Estimates, from a fitted model

# ML-estimated fundamental band gap [eV]; ML-estimated formation enthalpy per atom [eV/atom]; ML-estimated volume modulus [GPa]; ML-estimated volume per atom [Å³]; ML-estimated Debye temperature [kelvin]
Ca<sub>0.93</sub>Mg<sub>2.07</sub>N<sub>2</sub> 3.2, -1.00, 106, 13.05, 670
Al<sub>0.75</sub>Ga<sub>0.25</sub>AgS<sub>2</sub> 3.1, -0.84, 69, 21.0, 270
ZnSb2S4 1.8, -0.46, 25.3, 23.7, 210
Zn<sub>4</sub>Ge<sub>4</sub>Cu<sub>10</sub>S<sub>17</sub> 2.0, -0.55, 84, 18.59, 350
Lu0.53Dy0.47VO4 3.6, -3.15, 137, 13.18, 410
MgBr<sub>0.2</sub>Cl<sub>1.8</sub> 7.2, -2.18, 25.0, 22.8, 270
Be<sub>1.2</sub>Zn<sub>1.8</sub>P<sub>2</sub>O<sub>8</sub> 6.4, -2.54, 69, 11.66, 470
Cr0.12Pd0.88S2 0.77, -0.33, 41.8, 19.57, 250
Li2Bi2GeS6 [Cc] 1.7, -0.69, 37.9, 22.3, 230
Cs<sub>2</sub>Ba<sub>3</sub>Sb<sub>0.12</sub>P<sub>3.88</sub>O<sub>14</sub> 5.8, -2.93, 39.8, 17.60, 280
Eu<sub>2</sub>GeS<sub>5</sub> 1.9, -1.55, 53, 22.7, 260
Ga<sub>0.16</sub>In<sub>1.84</sub>Se<sub>3</sub> 1.8, -0.64, 33.9, 28.0, 190
SrZn3O4 [P63mc] 3.5, -2.10, 111, 13.33, 380
Cu<sub>4</sub>K<sub>3</sub>CsBa 1.8, 0.03, 10.5, 38.8, 130
Bi0.85Dy0.15PO4 4.1, -2.23, 71, 13.45, 350
Zn<sub>3</sub>CdIn<sub>0.8</sub>Ga<sub>1.2</sub>Ag<sub>2</sub>S<sub>8</sub> 2.4, -0.76, 65, 21.6, 270